SnCoRhTi in #119 by ML-r²SCAN → predicted band gap with spin-orbit coupling 0.00 eV
C10H10N2O2 in #14 by ML-HSE → predicted band gap with spin-orbit coupling 3.42 eV
Be4ZnMgN4 in #10 by ML-HSE → predicted band gap with spin-orbit coupling 4.06 eV
PtCuMnMg in #216 by ML-r²SCAN → predicted band gap with spin-orbit coupling 0.00 eV
TiCs2O2Se in #2 by ML-r2SCAN+rVV10 → predicted band gap with spin-orbit coupling 2.88 eV
SrLi2ZrBr8 in P-1 by ML-HSE → predicted band gap with spin-orbit coupling 3.35 eV
La16SbP7O24N8 in #8 by ML-r2SCANh → predicted band gap with spin-orbit coupling 2.29 eV
RhLa2NaO6 in #14 by ML-r²SCAN → predicted band gap with spin-orbit coupling 0.24 eV